Output of a DFT surrogate for possibly hypothetical materials:

1. FeIrPd6 [P4/mmm]: ML-r2SCAN net magnetic moment 0.801 μB per atom
2. Ba3Sc2PuO9 [P-3m1], 300 K: ML-r2SCAN+U lattice thermal diffusivity 1.66 mm²/s